These calculated values have been blurred a little, so none is exact.

Property: free energy of segregation to grain boundaries; system: fluorine in platinum at 600 K; approximate r2SCAN value: about -0.4 eV.
Turning to palladium in iridium at 500 K, the approximate r2SCAN free energy of segregation to grain boundaries amounts to about -0.3 eV.
Result for Pb in Al at 800 K, approximate r2SCAN level, free energy of segregation to grain boundaries: -1.02 eV.
Within approximate r2SCAN, the free energy of segregation to grain boundaries for O in Co at 750 K comes to -1.1 eV.
Approximate r2SCAN free energy of segregation to grain boundaries for selenium in platinum at 750 K: -0.7 eV.
The value we adopt for the approximate r2SCAN free energy of segregation to grain boundaries of sodium in tungsten at 850 K is about -1.17 eV.
Approximate r2SCAN free energy of segregation to grain boundaries for silver in tantalum at 400 K: about -0.5 eV.
Evaluating the free energy of segregation to grain boundaries for phosphorus in cobalt at 400 K with approximate r2SCAN gives about -1.13 eV.
Property: free energy of segregation to grain boundaries; system: gallium in ruthenium at 800 K; approximate r2SCAN value: -0.80 eV.
